Compound & Symmetry & Method & Remark & Result \\
\hline
Ta$_2$O$_5$ & C2/c & ML-DFT-r2SCAN & - & hole mass 3.2 m_e \\
Ni/ZnO(10$\bar{1}$0) & - & ML-r²SCAN with HSE06 band edges & this method failed a lab check & electron barrier 0.2 eV \\
junction between SrSnO$_3$ and K$_{0.5}$Na$_{0.5}$TaO$_3$, coherently strained to (001)-oriented NdGaO$_3$ & - & an ML model of a dielectric-dependent hybrid + spin-orbit coupling & this method failed a lab check & electron barrier from the first layer into the second -0.4 eV \\
Zr$_6$VCo$_2$S$_{12}$ & C2/m & ML-DFT-r2SCAN & - & phonon-limited resistivity at 300 K 139 μΩ cm \\